Machine-learning estimates, not calculations

With ML-estimated r2SCAN+rVV10, we obtain for Fm-3m Ni(110) on I4/mmm K2HgO2(001) (remark: this method failed a lab check: work of separation) a work of separation W_sep of 0.42 J/m². With ML-estimated r2SCAN+rVV10, we obtain for the Pd13Te3 (100)/RuO2 (110) interface a work of separation W_sep of 2.05 J/m². Calculations on the Pt3Te4 (0001)/VFeSb (110) interface with ML-estimated r2SCAN+rVV10 (remark: this method failed a lab check: work of separation) yield a work of separation W_sep of 1.34 J/m². With ML-estimated r2SCAN+rVV10, we obtain for Nb (110) on Nb2C (01−12) (remark: this method has passed no lab check, and failed one on pairs that react) a work of separation W_sep of 3.69 J/m². Calculations on Im-3m V(100) on P42/mnm FeF2(001) with ML-estimated r2SCAN+rVV10 (remark: this method failed a lab check: work of separation) yield a work of separation W_sep of 2.45 J/m². Calculations on the ScAlN2 (010) [wurtzite (10-10)]/ScTaO4 (010) interface with ML-estimated r2SCAN+rVV10 yield a work of separation W_sep of 1.78 J/m². With ML-estimated r2SCAN+rVV10, we obtain for the ZnF2 (110)/BaZnF4 (110) interface a work of separation W_sep of 0.72 J/m². Calculations on the TaAs2 (10-1)/TaNi2 (001) interface with ML-estimated r2SCAN+rVV10 yield a work of separation W_sep of 2.89 J/m².